Estimates, from a fitted model

Columns: ML-estimated average volume per atom [Å³ per atom]; ML-estimated Debye temperature [kelvin]; ML-estimated elastic modulus [GPa]
NaMgV5H16O22 is 10.17 419 49.4
BaSm2Ni8Pt2 is 15.73 291 147
Tl2PtCl4 is 30.2 119 17.9
Ni0.05Zn0.95S is 19.65 331 83
Al4Sn3Ir7 is 15.11 304 220
K3Zn3Ga2H24N13 is 10.50 380 43.6
Sr2NdBIn6 is 25.8 202 69
Tb10Pb2Se4Cl7O16 is 17.69 269 84
K2Ga2P2S9 is 25.0 243 30.7
CoCu3Hg3S10Y3 is 20.8 231 66
Sr9In4Cu2O14 is 15.40 387 134
H3Te3N4F3 is 15.11 189 21.1
Cd0.9Mn0.1H10C3SCl2O2 is 11.77 240 17.3
K3MnF7 is 15.57 291 36.4
Rb2SrEu2TeO7 is 17.68 286 84
CsNbCl5F5 is 23.0 160 16.1
H4RhSi5N2ClO2 is 14.80 377 56
K2RbCoF6 is 16.45 287 43.1
Ba7Ho2Sc4I2O15 is 18.62 311 104
HgScO(PO4) is 12.40 368 118
Y7Mg3Ag2 is 27.5 231 57
Sr4Ir3O10 is 13.14 340 139
ZrSnS is 20.2 358 152
FeC is 8.36 653 299